Machine-learning estimates, not calculations

Calculations on Ru(0001)/RhSi(001) with ML-r2SCAN+rVV10 (remark: this method has passed no lab check, and failed one on pairs that react) yield a W$_{sep}$ of 4.17 J m-2.
Calculations on Co(0001)/NiGe(210) with ML-r2SCAN+rVV10 (remark: this method has passed no lab check, and failed one on pairs that react) yield a W$_{sep}$ of 2.85 J m-2.
With ML-r2SCAN+rVV10, we obtain for the Al(111)/GdScO$_3$(110) interface (remark: this method failed a lab check: work of separation) a W$_{sep}$ of 1.37 J m-2.
With ML-r2SCAN+rVV10, we obtain for La(111)/Si-terminated RuSi(111) (remark: this method has passed no lab check, and failed one on pairs that react) a W$_{sep}$ of 3.38 J m-2.
With ML-r2SCAN+rVV10, we obtain for the WC(10-11)/HoMg(100) interface a W$_{sep}$ of 3.43 J m-2.
Calculations on the ZrAl$_3$(101)/LiPb(11-20) interface with ML-r2SCAN+rVV10 yield a W$_{sep}$ of 1.49 J m-2.
With ML-r2SCAN+rVV10, we obtain for R-3m Bi(01-12) on Cmc21 BaMgF4(010) (remark: this method failed a lab check: work of separation) a W$_{sep}$ of 0.22 J m-2.
With ML-r2SCAN+rVV10, we obtain for the CrB(010)/FeRh(100) interface a W$_{sep}$ of 6.83 J m-2.